Estimated by a model fitted to DFT

Crystal & Theory & Separation work [J/m^2] \\
\hline
P-3m1 CaMg2N2(0001) on P63mc GaN(0001)B & ML-predicted r2SCAN+rVV10 & 2.5 \\